formula & symmetry & case & method & E$_{vac}$ − E$_{VBM}$ [eV] \\
\hline
monoclinic KBiP₂Se₆ (201) surface & P2₁, No. 4 & - & ML-r2SCAN+rVV10 & 5.6 \\
GeK$_3$Te$_3$ & No. 15 & (110) slab & ML-r2SCAN+rVV10 & 4.0 \\
Cu$_4$Ni$_4$O$_{10}$Sn & No. 2 & (101) slab & ML-r2SCAN+U & 5.2 \\
AsBi$_3$O$_7$ & No. 2 & ($\bar{1}$11) slab & ML-r2SCAN+rVV10 & 5.6 \\
F$_2$HfLa$_2$O$_4$ & No. 164 & (0001) slab & ML-r2SCAN+rVV10 & 5.9 \\
PbSe$_5$Sr$_4$ & No. 87 & (101) slab & ML-r2SCAN+rVV10 & 4.8 \\
IO$_2$Pa & No. 63 & (001) slab & ML-r2SCAN+rVV10 & 6.6 \\
SrMg2Bi2 & P-3m1 & (10-11) surface & ML-r2SCAN & 3.9 \\
Ge$_2$In$_4$MgN$_8$Zn & No. 1 & (10$\bar{1}$) slab & ML-r2SCAN & 5.1 \\
Cs$_2$H$_3$Rb & No. 139 & (101) slab & ML-r2SCAN+rVV10 & 3.2 \\
hafnium germanate & No. 113 & (110) slab & ML-r2SCAN & 8.0 \\
magnesium chromate(VI) & No. 15 & (110) slab & ML-r2SCAN+U+rVV10 & 8.3 \\